## Y₄ScAl₂FeO₁₂ (No. 176)
ML-r2SCAN+U and HSE06 results
static dielectric constant κ: 19.4

## Se in hcp Co at 700 K
ML-r²SCAN results
GB segregation free energy: -0.70 eV

## ZnSc₃N₂ (No. 194), (101̄0) facet
ML-BEEF-vdW, on RPBE's structures results
BEEF-vdW sulfur adsorption energy E_ads: -3.00 eV

## Ti₂Fe₂Pd₁₅Au (No. 123)
ML-r²SCAN results
heat of formation: -0.36 eV atom⁻¹